Formula & Method & Remark & Ideal work of separation [J m-2] \\
\hline
Pb$_2$Bi$_2$S$_5$ (2L) & ML-r²SCAN+rVV10 & this method failed a lab check & 0.286 \\
In$_2$S$_5$ (2L) & ML-r²SCAN+rVV10 & this method failed a lab check & 0.380 \\
ZrGeTe$_4$ (2L) & ML-r²SCAN+rVV10 & this method failed a lab check & 0.347 \\
bilayer TiGeTe & ML-r²SCAN+rVV10 & this method failed a lab check & 0.462 \\
FeAsO$_3$F (2L) & ML-r²SCAN+rVV10 & this method failed a lab check & 0.359 \\
LaPI (2L) & ML-r²SCAN+rVV10 & this method failed a lab check & 0.222 \\
ZrTiS$_4$ (2L) & ML-r²SCAN+rVV10 & this method failed a lab check & 0.296 \\
Ag$_2$S (2L) & ML-r²SCAN+rVV10 & this method failed a lab check & 0.380 \\
Bi$_2$As$_3$ (2L) & ML-r²SCAN+rVV10 & this method failed a lab check & 0.361 \\
bilayer TaReTe4 & ML-r²SCAN+rVV10 & this method failed a lab check & 0.347 \\
LiTc$_2$O$_4$F$_7$ (2L) & ML-r²SCAN+rVV10 & this method failed a lab check & 0.283 \\
TaSe$_2$Cl$_2$ (2L) & ML-r²SCAN+rVV10 & this method failed a lab check & 0.234 \\
NiAs$_2$ (2L) & ML-r²SCAN+rVV10 & this method failed a lab check & 0.473 \\
VCl$_2$ (2L) & ML-r²SCAN+rVV10 & this method failed a lab check & 0.203 \\
bilayer NaTi2O4(OH) & ML-r²SCAN+rVV10 & this method failed a lab check & 0.502 \\
CaSnP$_2$Se$_6$ (2L) & ML-r²SCAN+rVV10 & this method failed a lab check & 0.249 \\
Zn$_2$Te$_5$ (2L) & ML-r²SCAN+rVV10 & this method failed a lab check & 0.328 \\
KC$_2$H$_3$O$_3$ (2L) & ML-r²SCAN+rVV10 & this method failed a lab check & 0.223 \\
TiNbTe$_4$ (2L) & ML-r²SCAN+rVV10 & this method failed a lab check & 0.371 \\
bilayer AcI2 & ML-r²SCAN+rVV10 & this method failed a lab check & 0.205 \\
MnAsTe$_3$ (2L) & ML-r²SCAN+rVV10 & this method failed a lab check & 0.331 \\
bilayer PtTe & ML-r²SCAN+rVV10 & this method failed a lab check & 0.712 \\
bilayer MgGa2Se4 & ML-r²SCAN+rVV10 & this method failed a lab check & 0.246 \\
bilayer VPS3 & ML-r²SCAN+rVV10 & this method failed a lab check & 0.264 \\